Surrogate-model predictions

an α-Al(100)/hexagonal Hf3Al3C5(0001) stack was studied in ML-estimated r2SCAN+rVV10, where its work of separation equals 2.34 J/m2.